Output of a DFT surrogate for real and hypothetical materials (not simulated directly).

MgLaRh4Ga2 (P-6m2) by ML-DFT-r2SCAN => interband ε2 at 2 eV 20
Ta3NbC4 (P-6m2, hexagonal) by ML-DFT-r2SCAN => interband ε2 at 2 eV 23
Y2PtZnC (P4/mmm) by ML-DFT-r2SCAN => interband ε2 at 2 eV 12
La8Zn3Ni4Ir14Pb2 (I4mm, tetragonal) by ML-DFT-r2SCAN => interband ε2 at 2 eV 22
Y2Co4Ge3Si (P-4m2, tetragonal) by ML-DFT-r2SCAN => interband ε2 at 2 eV 14
Zr2NbRu5B2 (P4/mbm, tetragonal) by ML-DFT-r2SCAN => interband ε2 at 2 eV 31
Hf4Al3CoIr2Pd6Au2 (P-62m, hexagonal) by ML-DFT-r2SCAN => interband ε2 at 2 eV 19
Sc3InAu4 (P4/mmm, tetragonal) by ML-DFT-r2SCAN => interband ε2 at 2 eV 11
Ta3Al4Ge3 (Cmcm) by ML-DFT-r2SCAN => interband ε2 at 2 eV 26
Zn3Pt2Ga8 (C2/m, monoclinic) by ML-DFT-r2SCAN => interband ε2 at 2 eV 31
PtGa2 (I4/mmm, tetragonal) by ML-DFT-r2SCAN => interband ε2 at 2 eV 9
Y2RuPt3Ga4 (P-4m2, tetragonal) by ML-DFT-r2SCAN => interband ε2 at 2 eV 18
VW3Al8 (Immm, orthorhombic) by ML-DFT-r2SCAN => interband ε2 at 2 eV 18
Ni3FeGe4 (Pm, monoclinic) by ML-DFT-r2SCAN => interband ε2 at 2 eV 23
MgNbCu3NiAu4 (P-6m2, hexagonal) by ML-DFT-r2SCAN => interband ε2 at 2 eV 23
Sr3La2N4 (C2/m) by ML-DFT-r2SCAN => interband ε2 at 2 eV 4.1
RhPd3Cu2 (P4/mmm) by ML-DFT-r2SCAN => interband ε2 at 2 eV 19
Co4Sn5 (P2_1/m, monoclinic) by ML-DFT-r2SCAN => interband ε2 at 2 eV 21
Ni2PdS4 (Fd-3m, cubic) by ML-DFT-r2SCAN => interband ε2 at 2 eV 18
ZrScV5B8C2 (C2, monoclinic) by ML-DFT-r2SCAN => interband ε2 at 2 eV 22
La2AlNiGe3Ir3 (Cmm2, orthorhombic) by ML-DFT-r2SCAN => interband ε2 at 2 eV 14
Mg2InGa2 (C2/m, monoclinic) by ML-DFT-r2SCAN => interband ε2 at 2 eV 37
Zr6GeC4 (Cmcm, orthorhombic) by ML-DFT-r2SCAN => interband ε2 at 2 eV 15
Au2Ni5 (C2/c) by ML-DFT-r2SCAN => interband ε2 at 2 eV 18